Approximate values from a learned model for real and hypothetical materials (not simulated directly)

hexagonal Ti3MoS8 in No. 187 by ML-HSE06 hybrid DFT -> estimated bandgap energy 0.0 eV
rhombohedral Ba4MgTiNb2O12 in No. 166 by ML-HSE06 hybrid DFT -> estimated bandgap energy 4.0 eV
Ca10As2S7 in Cmc21 by ML-HSE06 hybrid DFT -> estimated bandgap energy 1.7 eV
orthorhombic Sr3As2S6 in No. 38 by ML-HSE06 with spin-orbit coupling -> estimated bandgap energy 2.4 eV